Crystal  Functional  Remark  WF_eff [eV]
ZrO2/Pd3Zr interface  ML-DFT-r2SCAN  a learned potential made the glass; this method failed a lab check  4.21
SiO2/GaRu interface  ML-DFT-r2SCAN  a learned potential made the glass; this method failed a lab check  4.20